La₄GeSi in C2/c by ML-r2SCAN → G 20.8 GPa
La₂Bi₄O₈Se in P4/mmm by ML-r2SCAN+rVV10 → bulk modulus B 68 GPa
orthorhombic RuAs₂(010) on a tetragonal ZnGeAs₂(110) substrate by ML-r2SCAN+rVV10 (remark: this method failed a lab check) → work of separation 1.37 J/m²
Ca₂O in Cmcm by ML-r2SCAN → G 21.2 GPa
C12H10O16Tb2 in P-1, at 300 K by ML-r2SCAN → isotopically pure lattice thermal conductivity 2.20 W/(m K)
MgSc₃Sn₃PbSe₁₆ in P1̄ by ML-r2SCAN → predicted energy band gap 0.00 eV
Ba₆Ir₂Ag in P3̄1m by ML-r2SCAN → Drude plasma energy ħΩ_p 2.14 eV
ScPd₃Ga₂ in P6₃/mmc by ML-r2SCAN → predicted energy band gap 0.00 eV